tetragonal diplatinum silicide (100)/monoclinic lead sesquioxide (100); ML-r²SCAN+rVV10 (remark: this method failed a lab check); W_sep 1.56 J m-2
Pt14ZrMoO32 (P1), (010)-oriented surface; ML-r²SCAN; surface formation energy 1.41 J m-2